ML-r2SCAN gives Y₃Ga₂Ru₃ [I4cm] a first (lowest) plasmon energy of 14.1 eV.

ML-r2SCAN predicts that Ba₂Ca₃Al₅Zn [P6̄m2] has a v_t of 2.61 km s⁻¹.

ML-r2SCAN predicts that LiZr2OsO6 [I-42m] has a lattice vibrational free energy at 100 K of 66.0 meV/atom.

ML-r2SCAN gives Sc2SnTe5 [C2/c] a m_pol (holes) of 0.52 m_0.

ML-r2SCAN and HSE06 predicts that Ag₂UO₂F₄ [C2/m] has an integrated intensity of the strongest infrared absorption band of 1117 km/mol.

ML-r2SCAN predicts that Nb9V3Tc3Pt [Fm-3m] has a mean imaginary part of the interband dielectric function from 800 to 2500 nm of 63.7.

ML-r2SCAN predicts that Ti₄ZnSb [P4/mcc] has a resistivity × MFP along the best axis of 15.2 ×10⁻¹⁶ Ω m².

ML-r2SCAN predicts that CaNiMg₃ [I4mm] has an electronic density of states at the Fermi level N(E_F) of 0.558 per eV per atom.

ML-r2SCAN predicts that Sc3HfTa3N8 [R-3m] has an ε″(633 nm) of 2.6.

ML-r2SCAN predicts that Mn5Pd4Au [P4/mmm] has an elastic tensor component C33 of 194 GPa.

ML-r2SCAN gives a neutral O vacancy in TiO(CO3) [Fdd2] (O-rich) a ΔM_tot of 0.01 μ_B.

ML-r2SCAN predicts that LuIr₂B₂ [I4/mmm] (remark: probably metallic, and in good metals electrons carry most of the heat) has a κ_L,min of 1.07 W/(m K).